Within ML-r²SCAN+rVV10, amorphous Si0.96Ti0.04O1.455N0.364 (remark: a learned potential made the glass) is found to have a density (d) of 2.5 g cm⁻³.